compound & space group & case & functional & energy of formation [eV] \\
\hline
BeK2SiS4 & No. 70 & neutral S vacancy defect, S-rich limit & ML-r2SCAN+rVV10 & 3.13 \\
CuCeOTe & No. 129 & neutral Cu vacancy defect, Cu-rich limit & ML-DFT-r2SCAN & -0.30 \\
Y2O2Te & No. 139 & neutral Y vacancy defect, Y-rich limit & ML-DFT-r2SCAN & 8.99 \\
MgAs2O6 & No. 162 & neutral O vacancy defect, O-rich limit & ML-DFT-HSE06 & 4.07 \\
Cu-Au compound CuAu3 & No. 221 & neutral Au vacancy defect, Au-rich limit & ML-DFT-r2SCAN & 0.56 \\
LiAgCdGeS4 & I-4 & neutral Cd vacancy, Cd-rich & ML-DFT-r2SCAN & 3.65 \\
ordered Ti0.5Hf0.5B & No. 166 & neutral Ti vacancy defect, Ti-rich limit & ML-DFT-r2SCAN & 4.69 \\
AlGa2N3 & Cmc21 & neutral N vacancy, N-rich & ML-DFT-r2SCAN & 4.59 \\